Estimated by a model fitted to DFT

compound	theory	remark	result
cubic CaS(100)/rhombohedral AgScO2(01-12) interface	ML-estimated r²SCAN+rVV10	-	work per unit area to separate the interface into two free surfaces 0.69 J/m^2
bcc W(110)/cubic Si(111) interface	ML-estimated r²SCAN+rVV10	this method failed a lab check: work of separation	work per unit area to separate the interface into two free surfaces 3.84 J/m^2
cubic MgAg(110)/cubic ZrN(100) interface	ML-estimated r²SCAN+rVV10	-	work per unit area to separate the interface into two free surfaces 1.56 J/m^2
Al(111) on SiO2(110) (rutile structure)	ML-estimated r²SCAN+rVV10	this method failed a lab check: a work of adhesion's change between two substrates	reversible work per unit area to separate the interface into two free surfaces 0.82 J/m^2